# Surrogate-model predictions for real and hypothetical materials (not first-principles results)

With ML-RPBE, we obtain for a (110) slab of ScSbO4 (P2/c, No. 13) an energy of hydrogen adsorption with the revised Perdew–Burke–Ernzerhof (RPBE) functional of -0.80 eV.
With ML-RPBE, we obtain for a (110) slab of Mn3Fe2Co10Si5 (Fm-3m, No. 225) an energy of oxygen adsorption with the revised Perdew–Burke–Ernzerhof (RPBE) functional of -0.51 eV.